diamond-type C(110)/Pb(001) interface by ML-r²SCAN+rVV10 with HSE06 band edges -> Schottky barrier to the conduction band 4.1 eV
LiCl(110)/In(101) interface by ML-r²SCAN+rVV10 with HSE06 band edges -> Schottky barrier to the conduction band 3.7 eV
Ti(0001) on TiO2(110) (rutile structure) by ML-r²SCAN+rVV10 with HSE06 band edges -> Schottky barrier to the conduction band 0.3 eV
Zn(0001) on C(111) (diamond structure) by ML-r²SCAN+rVV10 with HSE06 band edges -> Schottky barrier to the conduction band 3.7 eV
CaTiO3(100)/Rh(111) interface by ML-r²SCAN+rVV10 with HSE06 band edges -> Schottky barrier to the conduction band 0.4 eV
Ta3N5(110)/Ce(001) interface by ML-r²SCAN+rVV10 with HSE06 band edges -> Schottky barrier to the conduction band 0.2 eV
SrMoO4(112)/TiN(001) interface by ML-r²SCAN+rVV10 with HSE06 band edges -> Schottky barrier to the conduction band 0.5 eV
PbO(001)/TiN(001) interface by ML-r²SCAN+rVV10 with HSE06 band edges -> Schottky barrier to the conduction band 0.0 eV